# Neural-network predictions for materials that may not exist (not simulated directly)

| Crystal | Symmetry | Case | Method | Electron work function [eV] |
|---|---|---|---|---|
| yttrium hafnium tin nitride YHf$_6$Sn$_3$N$_{12}$ | P2/m | (310) face | ML-DFT-LDA | 4.13 |